Estimates, from a fitted model

Product: O11H7B
ML-estimated formation enthalpy: -0.71 eV/atom

Actually the ML-estimated heat conductivity of Al5P3Se3 is 5.9 W/(m K).

W3Na2O10 (ML-estimated formation enthalpy: -2.25 eV/atom)

The ML-estimated index of refraction characteristic of Rh2Sr3O6 [Pa-3, No. 205] is 2.36.

In the case of AlY4SbS9, the room-temperature ML-estimated fundamental gap is 1.87 eV.

Furthermore, Zn0.85Cd2.15P2 exhibits an ML-estimated highest Γ-point phonon frequency of 320 cm⁻¹.

It is known that La4FeSb2O10 has an ML-estimated band-gap energy of 2.46 eV.

Sn6Mn2O13 (room temperature) — ML-estimated Debye temperature: 450 K

Al3.3Ni0.7; ML-estimated elastic modulus; 110 GPa

This thesis concerns SiPt2O4, which has an ML-estimated enthalpy of formation of -1.5 eV/atom.

TlBi0.26Sb0.74Te2 (R-3m, No. 166) (RT): ML-estimated work function = 5.08 eV

The room-temperature ML-estimated melting point for RuCuO3 (Pmma, No. 51) is approximately 980 kelvins.